formula & space group & case & functional & remark & result \\
\hline
La₆IrSn₂ & P-62m & - & ML-r2SCAN & - & bulk elastic modulus 48.0 GPa \\
BaYCuS3 & Cmcm & Ba vacancy, in the growth that favours it most & ML-r²SCAN+rVV10 with HSE06 band edges & further charges may be stable & formation energy for EF in the middle of the band gap 0.24 eV \\
Na₂CaMnCl₆ & R3 & - & ML-r²SCAN+U+rVV10 & - & me* 15.7 m₀ \\
tetragonal NdVO₄ & - & missing neodymium atom, in the growth that favours it most & ML-r²SCAN with HSE06 band edges & further charges may be stable & formation energy for EF in the middle of the band gap 4.99 eV \\
LaScO3/PbSnO3 on LaInO3(001) & - & - & an ML model of a dielectric-dependent hybrid + spin-orbit coupling & this method failed a lab check & barrier height for electrons going from LaScO₃ to PbSnO₃ -2.59 eV \\
LiAl(SO₄)₂ & C2/m & - & ML-r2SCAN & - & formation enthalpy -2.01 eV per atom \\
Fm-3m NaBr(100) on R-3m AgInO2(01-12) & - & - & ML-r²SCAN+rVV10 & this method failed a lab check & work of interfacial separation 0.49 J m-2 \\
two-layer Os₅P₂Te₄ & - & - & ML-r²SCAN+rVV10 & this method failed a lab check & interlayer separation energy 0.450 J m-2 \\